Estimates, from a fitted model

# ML-estimated average volume per atom [Å³]; ML-estimated Young's modulus E [gigapascals]
Mo2CrKS8 = 23.0, 33.8
Fe2Zn = 12.68, 156
Ti7Sb2H5WO2 = 11.48, 170
BiGaHo4S9 (Aea2, no. 41) = 22.0, 81
CdH6Ba6ClSO3 = 20.4, 55
Ca2GeS4 = 24.7, 53
Pr2Ge1.6Fe1.4O3.5N3.5 (P-421m, no. 113) = 14.00, 135
Cu3Ir = 12.47, 172